Approximate values: calculated results with some random noise added.

The approximate HSE06+SOC value of the hole barrier from Al0.0625Ga0.9375N into Al0.75Ga0.25N for the AlGaN (Al content 6.25%)–AlGaN (Al content 75%) heterointerface (substrate: GaN(0001)) (remark: this method failed a lab check: barrier for holes) is about 0.17 eV.
For a system consisting of the LaOCl/InOBr vdW heterojunction, the approximate r²SCAN+rVV10 with HSE06 band edges electron barrier from InOBr into LaOCl is about 2.00 eV.
If you need the binding energy of the complex (energy cost of separating the pair) for Li_Al^× + Sc_Al^× -> (Li_Al–Sc_Al)^× for Li on Al's site next to Sc on Al's site in wurtzite AlN (P63mc), approximate PBE0 gives about -0.24 eV.
The approximate DFT (r2SCAN) functional places the migration barrier within the (1 0 0) plane for oxygen hopping between interstitial positions in orthorhombic YF3 (q=-2) at about 1.7 eV.
With approximate DFT (r2SCAN), the transition level ε(-/2-) measured from the VBM for the (Be_C + Sn_C) complex in cubic diamond (C) is about 4.63 eV.
Approximate hybrid DFT (HSE06) binding energy of the complex (energy cost of separating the pair) for neutral defects for the (Ga_Si + O_i) complex in 4H-SiC: 1.08 eV.
For reference, the approximate hybrid DFT (HSE06) metastable transition level ε(0/-) measured down from the CBM for the (Ge_Si + F_i) complex in diamond cubic Si is about 1.40 eV.
The binding energy of the complex (energy cost of separating the pair) for neutral defects obtained with approximate hybrid DFT (HSE06) for the (B_Ga + Si_As) complex in cubic GaAs (remark: B_Ga–Si_As(-1) can rearrange into a lower defect) is 0.4 eV.
What does approximate r²SCAN (VASP, unrelaxed, k points: 4, spin orbit: False) give for the segregation energy ΔE_seg vs. bulk of sample 3 of silicon contacted by amorphous Pt0.50Si0.50 with the Si atom at site 1 of plane 1 (adjacent to 2 Pt and 2 Si) replaced by P? about -1.04 eV.
For a system consisting of Na migration by the interstitial mechanism in In2O3 (Ia-3, bixbyite, charge +1), the approximate hybrid DFT (HSE06) barrier to long-range migration in three dimensions is 1.04 eV.
Based on approximate hybrid DFT (HSE06), the energy barrier for migration along [0 1 0] for palladium hopping between interstitial positions in orthorhombic YF3 (q=0) is estimated at 0.51 eV.
The approximate DFT (r2SCAN) result for the average segregation energy per defect of a Σ13(510) grain boundary in Cu (second structure) with O at interstitial site 2 is about -1.26 eV.
The approximate r²SCAN with HSE06 band edges number for the E_F − E_v at the interface of the Re2P/β-Ga2O3(001) metal-semiconductor junction (remark: this method failed its lab check) is 3.69 eV.
Approximate HSE06+SOC | the Hg0.625Cd0.375S0.5Se0.3125Te0.1875–Cd0.9375Mg0.0625S0.3125Se0.3125Te0.375 heterointerface (substrate: GaSb(001)) | electron barrier from Hg0.625Cd0.375S0.5Se0.3125Te0.1875 into Cd0.9375Mg0.0625S0.3125Se0.3125Te0.375 | about 0.7 eV
Estimated transition level ε(0/-) measured from the VBM for the point defect Ga_Zr in m-ZrO2 (approximate DFT (r2SCAN)): about 0.15 eV.
The approximate hybrid DFT (HSE06) value of the transition level ε(3+/+) measured down from the CBM for C on O's site next to Y on Hf's site in HfO2 (Pca21) (remark: the host may rearrange around C_O–Y_Hf(+3)) is 2.7 eV.
Entry for argon hopping between interstitial positions in θ-Al2O3 (q=0): approximate DFT (r2SCAN) upper bound to the energy barrier for 2D migration in the (1 0 0) plane = about 3.11 eV.
